Surrogate-model predictions

formula; symmetry; system; method; remark; result
orthorhombic Si2N2O; -; substitutional nitrogen on the silicon sublattice paired with oxygen on the nitrogen site; surrogate HSE06; shallow levels aren't counted; transition level above valence band (-1/-2) 4.13 eV
α-quartz SiO2; -; interstitial Na atom paired with one F atom in an interstitial position at nearest-neighbour distance; ML-predicted HSE06; shallow levels aren't counted; transition level above valence band (0/-2) 7.52 eV
beta-Ga2O3; -; nearest-neighbor pair of a Zn atom occupying a Ga site and Ge on the Ga site; ML-estimated HSE06; -; binding energy (positive if they attract) (Fermi level at the conduction band's bottom) 0.52 eV
HfSiO4; I41/amd; Sn_Hf-N_i pair; ML-predicted HSE06; shallow levels aren't counted; transition level above valence band (+3/+2) 1.04 eV
monoclinic ZrO2; P21/c; one Sn atom in place of a host Zr atom as a nearest neighbour of La substituting for Zr; ML-estimated HSE06; shallow levels aren't counted; +1/0 thermodynamic level (from VBM) 0.4 eV
4H-SiC; -; one Cr atom in an interstitial position directly beside S substituting for C; ML-predicted HSE06; -; charge-conserving binding energy for S_C(+2) + Cr_i(+1) → S_C–Cr_i(+3) -1.17 eV
monoclinic HfO2; P21/c; Br in place of one O atom next to F substituting for O; ML-HSE06; shallow levels aren't counted; position of the +4/+2 level above the VBM 0.54 eV
bixbyite In2O3; -; substitutional Ga on the In site and an interstitial Cl atom on neighbouring sites; surrogate HSE06; shallow levels aren't counted; transition level below conduction band (+2/+1) 2.46 eV
In0.5Ga0.5As, with In and Ga in alternate (001) planes (the real alloy is mostly random); -; Li_i carrying total charge +1; ML-estimated r2SCAN; -; activation energy for migration 0.44 eV
germanium; -; Zn on the Ge sublattice next to In substituting for Ge; ML-HSE06; shallow levels aren't counted; transition level below conduction band (-1/-2) 0.42 eV
θ-Al2O3; -; complex of a Hf_Al substitution and sulfur in place of one oxygen atom; ML-HSE06; shallow levels aren't counted; location of ε(+3/+1) above the valence band edge 0.79 eV
rutile (TiO2); -; O-on-Ti substitution with a single S atom replacing O as its nearest neighbour; estimated HSE06; shallow levels aren't counted; transition level above valence band (0/-1) 2.65 eV
c-Si; -; interstitial N atom as a nearest neighbour of the In_Si substitutional defect; surrogate HSE06; shallow levels aren't counted; (0/-1) level measured from the valence band maximum 1.12 eV
C; Fd-3m; first-neighbour pair formed by Ga on the C sublattice and B occupying one C site; ML-predicted HSE06; -; complex binding energy for total charge -2 -2.74 eV
α-SnO; -; Sc_Sn substitution beside Al at a Sn site; ML-predicted HSE06; -; association energy for Al_Sn(-1) + Sc_Sn(-1) → Al_Sn–Sc_Sn(-2) -0.16 eV
HfZrO4; Pc; substitutional Ca on the Hf site directly beside an empty O lattice site, an ordered alloy; ML-predicted HSE06; -; binding energy (positive if they attract) (Ca_Hf(0) + v_O(+2) → Ca_Hf–v_O(+2)) 0.92 eV